A machine-learned model estimated all of the following values to approximate the stated functional; they are not calculations or measurements. Some random noise has been added.

The table lists the estimated r2SCAN meta-GGA segregation energy per dopant atom for substitutional Be on the Si site at an interface site in the GdSi₂ (ThSi2 type)/Si(100) stack (remark: an idealized interface) as -1.7 eV.
Based on estimated r2SCAN meta-GGA, the segregation energy (minimum dopant energy over interface sites minus its energy within the semiconductor) for the C interstitial sitting between the WB film and the Si(110) surface (remark: an idealized interface) is estimated at -1.87 eV.
For interstitial Cu sitting between the SiO₂ film and the SiGe₃(001) surface (remark: an idealized interface; a learned potential made the glass), the estimated r2SCAN meta-GGA segregation energy (dopant energy at the best interface site minus that inside the semiconductor) is about -0.86 eV.
Evaluating the segregation energy (negative when the best interface site is more stable than a site inside the semiconductor) for an extra Na atom between lattice sites at the interface between YNi and Si(100) (remark: an idealized interface) with estimated r2SCAN meta-GGA gives -1.33 eV.
For the bulk-to-interface segregation energy for the Mo interstitial at the interface between Mg and Si(111) (remark: an idealized interface), the estimated r2SCAN meta-GGA value is -0.4 eV.
Estimated r2SCAN meta-GGA | a single B atom replacing Si at the PtSn/Si(111) interface (remark: an idealized interface) | solute segregation energy (energy with the dopant at its preferred interface site less that with it in the semiconductor) | -1.17 eV
Going by estimated r2SCAN meta-GGA, the interface segregation energy (lowest-energy interface site minus semiconductor bulk site) for one Ta atom in an interstitial position at the interface that Si(110) forms with TaIr₃ (remark: an idealized interface) should be -2.5 eV.
